Machine-learning estimates, not calculations

estimated r2SCAN+rVV10 gives CaCl₂(100) deposited on SrH₂(011) a work of interfacial separation of 0.8 J m⁻².
estimated r2SCAN+rVV10 predicts that a Be(0001) coating on N-terminated TaN(101̄2) (tungsten carbide structure) (remark: this method has passed no lab check, and failed one on pairs that react) has a work of separation (WoS) of 2.9 J m⁻².
estimated r2SCAN+rVV10 gives FePd(001) deposited on LaNi₂(111) a work of interfacial separation of 3 J m⁻².
estimated r2SCAN+rVV10 gives Fd-3m YNi2(100) on Pna21 LiB3O5(100) (remark: this method failed a lab check: work of separation) a work of interfacial separation of 1.6 J m⁻².
estimated r2SCAN+rVV10 predicts that Pm-3m ScRh3(111) on P63/mmc Tm(0001) has a work of interfacial separation of 4 J m⁻².
estimated r2SCAN+rVV10 gives InSb(100) deposited on NaI(100) a work of interfacial separation of 0.4 J m⁻².
estimated r2SCAN+rVV10 gives Au(110) deposited on Al(100) a work of interfacial separation of 2.8 J m⁻².
estimated r2SCAN+rVV10 predicts that CuSe₂(101) deposited on AuZn(100) has a work of interfacial separation of 1.7 J m⁻².
estimated r2SCAN+rVV10 predicts that TaC(100) deposited on PtSn₂(110) has a work of interfacial separation of 1.3 J m⁻².
estimated r2SCAN+rVV10 gives TaC(100) deposited on HgCdTe₂(001) [zincblende (100)] (remark: this method failed a lab check: work of separation) a work of interfacial separation of 0.8 J m⁻².
estimated r2SCAN+rVV10 gives P42/mmc PtS(112) on R-3c NaNO3(10-14) a work of interfacial separation of 0.8 J m⁻².
estimated r2SCAN+rVV10 gives YGa₂(0001) deposited on TiB₂(101̄2) a work of interfacial separation of 3 J m⁻².